Estimates for ideal, clean interfaces

When a film of Y(0001) on N-terminated δ-MoN-type MoN(11$\bar{2}$0) is calculated with surrogate r2SCAN+rVV10 (remark: this method has passed no lab check, and failed one on pairs that react), the work of separation W$_{sep}$ is 3.7 J/m². We ran surrogate r2SCAN+rVV10 on a film of cubic MnS(100) on triclinic HfZrO$_{4}$(001) [baddeleyite (001)] and found that its work of separation W$_{sep}$ is 1.6 J/m². We ran surrogate r2SCAN+rVV10 on a film of cubic LaB$_{6}$(111) on cubic YB$_{6}$(111) and found that its work of separation W$_{sep}$ is 3.4 J/m². When a film of SiO$_{2}$(001) [P4$_{1}$2$_{1}$2] on orthorhombic AlGaN$_{2}$(010) [wurtzite (10-10)] is calculated with surrogate r2SCAN+rVV10, the work of separation W$_{sep}$ is 1.6 J/m². We ran surrogate r2SCAN+rVV10 on a film of tetragonal YSi$_{2}$(103) on tetragonal CaHCl(001) (remark: this method failed a lab check: work of separation) and found that its work of separation W$_{sep}$ is 0.3 J/m². When a film of AlB2-type YbSi$_{2}$(10$\bar{1}$1) on tetragonal HfH$_{2}$(101) is calculated with surrogate r2SCAN+rVV10, the work of separation W$_{sep}$ is 1.8 J/m². We ran surrogate r2SCAN+rVV10 on Pnnm Zr2Se(100) on I41/a SrWO4(112) (remark: this method failed a lab check: work of separation) and found that its work of separation W$_{sep}$ is 0.9 J/m². We ran surrogate r2SCAN+rVV10 on Pm-3m MgPd(100) on R-3m GeSb2Te4(0001) (remark: this method failed a lab check: work of separation) and found that its work of separation W$_{sep}$ is 1.3 J/m². We ran surrogate r2SCAN+rVV10 on a film of hexagonal InGaO$_{3}$(11$\bar{2}$0) on cubic CsBr(100) and found that its work of separation W$_{sep}$ is 0.5 J/m². When a film of monoclinic BiVO$_{4}$(010) on rock-salt LiF(100) is calculated with surrogate r2SCAN+rVV10, the work of separation W$_{sep}$ is 0.3 J/m². We ran surrogate r2SCAN+rVV10 on a film of cubic ZrMo$_{2}$(110) on spinel MgSc$_{2}$S$_{4}$(110) (remark: this method failed a lab check: work of separation) and found that its work of separation W$_{sep}$ is 2.4 J/m². We ran surrogate r2SCAN+rVV10 on Fm-3m Rh2P(100) on P-3m1 Sm2O2S(01-11) (remark: this method failed a lab check: work of separation) and found that its work of separation W$_{sep}$ is 1.8 J/m².